Rough figures, taken from calculations and perturbed at random

Formula & System & Method & Binding energy with pair and constituents neutral [eV] \\
\hline
wurtzite AlN & N interstitial beside a Ge atom occupying an Al site & approximate HSE06 & 3.48 \\